Neural-network predictions for possibly hypothetical materials (not calculations)

| Formula | Space group | Theory | Static relative permittivity |
|---|---|---|---|
| CoZrLiGe | F-43m, no. 216 | ML-r²SCAN | 32.2 |